Approximate values: calculated results with some random noise added.

Question: For a bilayer with GeSe on top of PtSe₂, what is the electron barrier from the lower sheet into the upper in approximate r2SCAN+rVV10 with HSE06 band edges? Answer: 1.20 eV.
Result for B on Mg's site next to Ti on Mg's site in MgO (Fm-3m) (remark: B_Mg–Ti_Mg(-2) has rearranged away from the named sites; the host may rearrange around B_Mg–Ti_Mg(-2); some electrons of B_Mg–Ti_Mg(-2) may be the host's own; B_Mg–Ti_Mg can rearrange into a lower defect), approximate hybrid DFT (HSE06) level, transition level above valence band (-1/-2): 6.21 eV.
Approximate DFT (r2SCAN) segregation energy (from the interior of Si0.75Ge0.25) for a substitutional As impurity (Ge or Si site) at the Si₀.₇₅Ge₀.₂₅-on-Si(110) interface (at a coverage of 0.6 × 10¹⁴ atoms cm⁻²) (remark: the alloy is an ordered stand-in): about 0.07 eV.
Result for Na on Mg's site next to interstitial H in MgO (Fm-3m), approximate DFT (r2SCAN) level, metastable transition level above valence band (0/-1): 5.21 eV.
Applied to the In₀.₅₆₂₅Al₀.₄₃₇₅As₀.₃₇₅P₀.₆₂₅/In₀.₃₇₅Al₀.₆₂₅As₀.₂₅P₀.₇₅ heterojunction on a (001) GaAs substrate, approximate HSE06+SOC gives the hole barrier from the first layer into the second as 0.1 eV.
The approximate DFT (r2SCAN) number for the segregation energy (from the interior of Si0.5Ge0.5) of Se_Ge or Se_Si at the Si₀.₅Ge₀.₅/Ge(001) heterointerface (at a coverage of 0.78 × 10¹⁴ atoms cm⁻²) (remark: the alloy is an ordered stand-in) is 0.1 eV.
The approximate r2SCAN (VASP, on a learned potential's structure, cutoff ev: 450, mesh ang: 32, semicore: True) value of the segregation energy per defect for the H-decorated Σ11(113) boundary in Rh (interstitial position 1) is -0.69 eV.
We report the approximate r2SCAN (VASP, relaxed, spin orbit: False) segregation energy from the bulk for In for Ge in plane 1 (site 3, with 2 Ti, 1 Ge and 2 Si as neighbours) at a contact of amorphous Ti0.33(Si,Ge)0.67 on Si0.5Ge0.5, sample 3 as about -1.25 eV.
System: C on O's site next to Mg on Hf's site in HfZrO4 (Pc, an ordered alloy) (remark: the host may rearrange around Mg_Hf(0)); functional: approximate hybrid DFT (HSE06); binding energy (positive if they attract) (between neutral defects): about 5.22 eV.
